{"compound": "BeCs2GeTe4", "space_group": "No. 9", "system": "(001)-oriented surface", "method": "ML-r2SCAN+rVV10", "surface energy [J/m2]": 0.23}
{"compound": "SrHf2P4 (strontium hafnium phosphide)", "space_group": "No. 65", "system": "(111)-oriented surface", "method": "ML-r2SCAN+rVV10", "surface energy [J/m2]": 0.91}
{"compound": "CsHf4Ta2N9 (cesium hafnium tantalum nitride)", "space_group": "No. 2", "system": "(001)-oriented surface", "method": "ML-r2SCAN meta-GGA", "surface energy [J/m2]": 0.26}
{"compound": "Mg11V5O16 (magnesium vanadium oxide)", "space_group": "No. 166", "system": "(10-14)-oriented surface", "method": "ML-r2SCAN+U", "surface energy [J/m2]": 1.32}
{"compound": "LiMnSe2 (lithium manganese selenide)", "space_group": "No. 162", "system": "(10-11)-oriented surface", "method": "ML-r2SCAN+rVV10", "surface energy [J/m2]": 0.52}
{"compound": "Na3Al16Ge2 (sodium aluminum germanide)", "space_group": "No. 65", "system": "(010)-oriented surface", "method": "ML-r2SCAN meta-GGA", "surface energy [J/m2]": 0.44}
{"compound": "Ga6MgGeAs8", "space_group": "No. 216", "system": "(110)-oriented surface", "method": "ML-r2SCAN meta-GGA", "surface energy [J/m2]": 0.66}
{"compound": "Ni5SnP (nickel tin phosphide)", "space_group": "No. 123", "system": "(113)-oriented surface", "method": "ML-r2SCAN meta-GGA", "surface energy [J/m2]": 1.61}